ML-r²SCAN gives the a-SiO₂/a-HfO₂ heterostructure with a ternary oxide interlayer of 75 cation% Ca and 25 cation% W (remark: a learned potential made the glass; this method failed a lab check; the HfO2 is largely crystalline) a ΔVt of -0.67 V.

ML-HSE06+SOC predicts that AlₓGa₁₋ₓSb (x = 0.1875)/MgSe₁₋ₓTeₓ (x = 0.125), coherently strained to (001)-oriented ZnTe (remark: this method failed a lab check) has a ΔE_v (Al₀.₁₈₇₅Ga₀.₈₁₂₅Sb relative to MgSe₀.₈₇₅Te₀.₁₂₅) of 2.1 eV.

ML-r²SCAN predicts that Ba₂Al₃Si (Pmm2) has a modulus of rigidity (G) of 36 GPa.

ML-r²SCAN+D4 predicts that the (101) face of YZr₂Sc₃As₂ (P-42m) has a WF of 3.3 eV.